Machine-learning estimates, not calculations

## monoclinic HfO2 (space group P21/c), nearest-neighbor pair of Si replacing an O atom and Be substituting for Hf
ML-estimated HSE06 results
fixed-charge binding energy (q = +4): 5.4 eV